Crystal	Space group	Method	Result
GaPbSbO<sub>6</sub>	P4<sub>2</sub>nm, No. 102	ML-r²SCAN	optical permittivity ε<sub>opt</sub> 5.0
SnTi<sub>3</sub>Ba<sub>2</sub>O<sub>9</sub>	Pmm2, No. 25	ML-HSE	optical permittivity ε<sub>opt</sub> 5.1
CdBiO<sub>2</sub>F	P2<sub>1</sub>/m, No. 11	ML-r²SCAN	r2SCAN-calculated ε<sub>inf</sub> 4.2
Fe<sub>7</sub>Nb<sub>2</sub>Mn<sub>3</sub>O<sub>18</sub>	Pc, No. 7	ML-r2SCAN+U and HSE06	optical permittivity ε<sub>opt</sub> 5.5
MgAs<sub>2</sub>	I4<sub>1</sub>22, No. 98	ML-r²SCAN	r2SCAN-calculated ε<sub>inf</sub> 9
Ba2Sb2O7	P31	ML-r²SCAN	optical permittivity ε<sub>opt</sub> 3.7
Al(SO<sub>4</sub>)(OH)	#15	ML-HSE	optical permittivity ε<sub>opt</sub> 2.5
BaSi(AsO4)2	C2/m	ML-r²SCAN	r2SCAN-calculated ε<sub>inf</sub> 3.0
CrCeF<sub>6</sub>	Fm-3m, No. 225	ML-r2SCAN+U and HSE06	optical permittivity ε<sub>opt</sub> 2.1
Bi<sub>2</sub>Sc<sub>3</sub>Sb<sub>2</sub>AsS<sub>9</sub>	C2/m, No. 12	ML-HSE	optical permittivity ε<sub>opt</sub> 10
GdCsTe<sub>2</sub>O<sub>6</sub>	P3m1, No. 156	ML-r²SCAN	r2SCAN-calculated ε<sub>inf</sub> 3.3
Pb3FeCNCl2	P1	ML-r²SCAN	optical permittivity ε<sub>opt</sub> 7.7